All values below are estimates from a machine-learned model of what the named method would give, not calculations or measurements. Some random noise has been added.

Estimated pair dissociation energy (energy needed to split the neutral pair into isolated neutral defects) for Cl at an interstitial site adjacent to Ca at a site normally held by Si in orthorhombic Si2N2O (surrogate HSE06): about 2.5 eV.
Surrogate HSE06 | substitutional Br on the F site and substitutional Sc on the Ca site on neighbouring sites in fluorite CaF2 | neutral-pair binding energy | 0.13 eV
Surrogate HSE06 predicts the defect binding energy (pair and separate parts all uncharged, positive means bound) for the first-neighbour pair formed by Bi at a site normally held by Be and one F atom in an interstitial position in BeO (P63mc) to be 6.77 eV.
Entry for an extra Na atom between lattice sites paired with F at a site normally held by As at nearest-neighbour distance in In0.5Ga0.5As, with In and Ga in alternate (001) planes (the real alloy is mostly random): surrogate HSE06 binding energy (drop in energy from two distant neutral defects to one neutral pair) = 1.37 eV.
The table lists the surrogate HSE06 neutral-state binding energy for a defect pair in SnO2 with Nb occupying one Sn site next to one Co atom in place of a host Sn atom as 2.3 eV.
The surrogate HSE06 functional places the binding energy (cost of moving the two defects far apart, all species neutral) for Se on the O sublattice adjacent to one Mn atom in place of a host Si atom in Si2N2O (Cmc21) at about 1.8 eV.
The neutral-pair binding energy that surrogate HSE06 assigns to C substituting for O in the first coordination shell of the Li_i defect in La2O3 is about 3.4 eV.
Entry for an interstitial N atom adjacent to the Al interstitial in GeO2 (P42/mnm): surrogate HSE06 pair binding energy (energy of the isolated neutral defects minus that of the neutral pair) = about 3.9 eV.
For substitutional F on the As site and Sr substituting for Al in adjacent positions in the zinc-blende AlAs lattice, the pair dissociation energy (energy needed to split the neutral pair into isolated neutral defects) expected from surrogate HSE06 is 3.16 eV.
Surrogate HSE06 | a single P atom replacing O directly beside Si on the O sublattice in La2O3 (P-3m1) | pair binding strength (energy by which the neutral pair lies below its separate neutral constituents) | 0.4 eV
What does surrogate HSE06 give for the defect-defect binding energy of an adsorbed Mo atom adjacent to one F atom adsorbed on the sheet in monolayer MoSe2 (remark: all defects neutral)? 2.3 eV.
